Machine-learning estimates, not calculations

crystal; functional; remark; result
Ca(001) on top of wurtzite-type GaN(10−10); ML-predicted r2SCAN+rVV10; this method failed its lab check; separation work 2.01 J/m^2
Ba(110) on TaN(10−11) (ε-TaN structure); ML-predicted r2SCAN+rVV10; this method has passed no lab check, and failed one on pairs that react; separation work 1.93 J/m^2
Pm-3m HoRh(110) on Cmcm Sr2Ta2O7(010); ML-predicted r2SCAN+rVV10; this method failed a lab check: work of separation; ideal work of separation (W_sep) 1.3 J/m^2
R-3m KDyS2(10-14) grown on Pa-3 PtAs2(110); ML-predicted r2SCAN+rVV10; -; ideal work of separation (W_sep) 0.73 J/m^2
Fm-3m PtIn2(111) grown on P63/mcm Hf5Si3(0001); ML-predicted r2SCAN+rVV10; -; ideal work of separation (W_sep) 3.46 J/m^2
P4/mmm FePd(101) grown on I4/mmm La2BiO2(103); ML-predicted r2SCAN+rVV10; -; ideal work of separation (W_sep) 1.65 J/m^2
P63/mmc Pt2Si3(10-10) grown on Im-3m Na(110); ML-predicted r2SCAN+rVV10; -; ideal work of separation (W_sep) 1.58 J/m^2
Pm-3m Sr3SnO(110) grown on P63/mcm Ti5Si3(10-10); ML-predicted r2SCAN+rVV10; -; ideal work of separation (W_sep) 1.53 J/m^2
Pm-3m LuMg(100) grown on Pnma Cr3C(011); ML-predicted r2SCAN+rVV10; -; ideal work of separation (W_sep) 3.92 J/m^2
P6/mmm LaZn5(0001) grown on P212121 BeO2H2(101); ML-predicted r2SCAN+rVV10; this method failed a lab check: work of separation; ideal work of separation (W_sep) 0.65 J/m^2
I4/mmm In(001) on I4/mmm NbPd3(112); ML-predicted r2SCAN+rVV10; -; ideal work of separation (W_sep) 2.55 J/m^2
Fm-3m Ni(110) grown on I4/m Ti5Te4(100); ML-predicted r2SCAN+rVV10; -; ideal work of separation (W_sep) 2 J/m^2
P63/mmc Os(10-11) on I23 Bi12SiO20(110); ML-predicted r2SCAN+rVV10; this method failed a lab check: work of separation; ideal work of separation (W_sep) 2 J/m^2
Pm-3m YbHg(110) on P63/mmc WB2(10-12); ML-predicted r2SCAN+rVV10; -; ideal work of separation (W_sep) 2.46 J/m^2
Cmc21 Zn2PN3(100) on P3121 AlPO4(10-10); ML-predicted r2SCAN+rVV10; -; ideal work of separation (W_sep) 0.61 J/m^2
P63/mmc PtSn(10-10) grown on Cmcm InPO4(011); ML-predicted r2SCAN+rVV10; this method failed a lab check: work of separation; ideal work of separation (W_sep) 0.84 J/m^2
Pm-3m TiRe(110) grown on R-3c Cr2O3(01-12); ML-predicted r2SCAN+rVV10; this method failed a lab check: work of separation; ideal work of separation (W_sep) 3.33 J/m^2
Pm-3m ScPt3(100) grown on P6/mmm ScB2(0001); ML-predicted r2SCAN+rVV10; -; ideal work of separation (W_sep) 5.42 J/m^2
I4/m Ti5Te4(100) grown on Fm-3m BaF2(110); ML-predicted r2SCAN+rVV10; this method failed a lab check: work of separation; ideal work of separation (W_sep) 0.16 J/m^2
Pnma Pt2Ge3(100) grown on P213 CoSi(110); ML-predicted r2SCAN+rVV10; -; ideal work of separation (W_sep) 3.19 J/m^2
Ccce AuSn4(010) on Fm-3m SnTe(100); ML-predicted r2SCAN+rVV10; this method failed a lab check: work of separation; ideal work of separation (W_sep) 0.66 J/m^2
C2/m TaSb2(20-1) grown on Pnnm CuSe2(010); ML-predicted r2SCAN+rVV10; -; ideal work of separation (W_sep) 0.8 J/m^2
I4/mcm Ni2B(101) grown on Fm-3m Pb(100); ML-predicted r2SCAN+rVV10; -; ideal work of separation (W_sep) 2.3 J/m^2
P42/mnm TiO2(100) grown on R-3 ZnPtF6(12-32); ML-predicted r2SCAN+rVV10; -; ideal work of separation (W_sep) 0.64 J/m^2